Estimated by a model fitted to DFT

At the surrogate HSE06 level, In on Ga's site next to Nb on Ga's site in zinc-blende GaP shows an energy lowering upon pairing, In_Ga(0) + Nb_Ga(-1) → In_Ga–Nb_Ga(-1) of 0.06 eV.
At the ML-estimated HSE06 level, S at a site normally held by O immediately neighbouring As at a site normally held by In in bixbyite In2O3 shows a binding energy (positive if they attract) (As_In(+2) + S_O(+6) → As_In–S_O(+8)) of -2.04 eV.
At the estimated HSE06 level, a vacancy on the O sublattice adjacent to Mg substituting for Zr in HfZrO4 in Pc (an ordered alloy) shows a binding energy of the pair in charge state +2 of 1.35 eV.
According to ML-predicted HSE06, a nearest-neighbor pair of As in place of one O atom and Ag substituting for Al in α-Al2O3 in R-3c has a pair binding energy for a Fermi level at the conduction band's bottom of -0.43 eV.
At the ML-HSE06 level, the Ca_C-P_Si complex in 4H-SiC in P63mc shows a binding energy (attraction positive) for Ca_C(-2) + P_Si(+1) → Ca_C–P_Si(-1) of 2.02 eV.
At the surrogate HSE06 level, the V_Hf defect in the first coordination shell of the Lu_Hf substitutional defect in HfO2 in Pca21 shows a binding energy (attraction positive) for Lu_Hf(-1) + v_Hf(0) → Lu_Hf–v_Hf(-1) of 0.32 eV.
According to ML-predicted HSE06, the Ga_O substitutional defect and substitutional Ca on the Si site on neighbouring sites in alpha-quartz SiO2 in P3221 has a fixed-charge binding energy for Ca_Si(0) + Ga_O(+3) → Ca_Si–Ga_O(+3) of 7.19 eV.
At the ML-predicted HSE06 hybrid DFT level, As on C's site next to vanadium (V, which isn't a vacancy) on C's site in C in Fd-3m shows a pair binding energy for (As_C–vanadium_C)⁺¹ from As_C⁺¹ + vanadium_C⁰ (> 0 is attractive) of -0.33 eV.
At the estimated HSE06 level, Ga on O's site next to Ta on Be's site in wurtzite BeO in P63mc shows a binding energy of the -2 complex of 3.95 eV.
According to estimated HSE06, lithium on the germanium site paired with an oxygen atom at an interstitial site in SiGe, ordered as zinc blende (the real alloy is random) has a binding energy of the pair in charge state -1 of 1.56 eV.
At the ML-estimated HSE06 level, the nearest-neighbour pair of the Ag_Ge substitutional defect and an empty Ge lattice site in α-quartz GeO2 shows a binding energy, neutral complex from neutral partners of 2.84 eV.
At the ML-HSE06 level, an extra, interstitial copper atom beside a gallium atom occupying a zinc site in B4 ZnO shows a neutral complex dissociation energy of -0.53 eV.
At the ML-predicted HSE06 level, interstitial Co paired with a N_i interstitial in bixbyite Y2O3 shows an energy lowering upon pairing, Co_i(+3) + N_i(+2) → Co_i–N_i(+5) of -1.6 eV.
At the surrogate HSE06 level, the Ag_Si-Al_Si pair in silicon shows a binding energy associated with Ag_Si(0) + Al_Si(-1) → Ag_Si–Al_Si(-1) of 0.75 eV.
At the estimated HSE06 level, an indium atom occupying a cerium site next to substitutional scandium on the cerium sublattice in fluorite CeO2 shows a binding energy (positive if they attract) (In_Ce(0) + Sc_Ce(+1) → In_Ce–Sc_Ce(+1)) of 0.95 eV.
At the ML-HSE06 level, a complex of zirconium on the lanthanum site and an extra, interstitial hydrogen atom in hexagonal La2O3 shows a binding energy (positive if they attract) (Zr_La(0) + H_i(-1) → Zr_La–H_i(-1)) of 0.24 eV.
At the surrogate HSE06 level, S on O's site next to Y on Cu's site in cuprite Cu2O shows a binding energy (positive if they attract) (S_O(0) + Y_Cu(0) → S_O–Y_Cu(0)) of 0.04 eV.
At the ML-predicted HSE06 level, B on the Ga sublattice as a nearest neighbour of the Cl_i defect in wurtzite GaN shows a fixed-charge binding energy for B_Ga(0) + Cl_i(0) → B_Ga–Cl_i(0) of 1.31 eV.
According to ML-predicted HSE06, one Te atom in place of a host N atom as a nearest neighbour of the Hf-on-Al substitution in 2H-AlN has a binding energy of the +3 complex of -0.78 eV.
According to ML-estimated HSE06, W on In's site next to interstitial N in InGaZnO4 in P2/m (an ordered alloy) has a binding energy (positive if they attract) (between neutral defects) of 2.05 eV.
According to ML-HSE06, Mo on Ga's site next to Si on Ga's site in ZB GaAs has an energy gain upon Mo_Ga(+1) + Si_Ga(+1) → Mo_Ga–Si_Ga(+2) of -0.22 eV.
According to ML-HSE06, Sn on Zr's site next to interstitial Co in ZrSiO4 in I41/amd has a binding energy (positive if they attract) (Sn_Zr(0) + Co_i(+1) → Sn_Zr–Co_i(+1)) of 0.28 eV.
According to surrogate HSE06, Ca on Sn's site next to interstitial Li in rutile SnO2 has an energy gain upon Ca_Sn(-1) + Li_i(+1) → Ca_Sn–Li_i(0) of 0.87 eV.
At the surrogate HSE06 level, a vacancy of La next to interstitial Li in rhombohedral perovskite LaAlO3 shows a binding energy (positive if they attract) (v_La(-3) + Li_i(+1) → v_La–Li_i(-2)) of 1.89 eV.